Learned estimates of DFT results for materials that may not exist (not calculations).

Crystal  Symmetry  Method  Mean lattice thermal conductivity with one isotope of each element at 300 K by the Boltzmann equation in r2SCAN [W/(m K)]
Ca2TiO4  P21/c  ML-DFT (r2SCAN)  2.99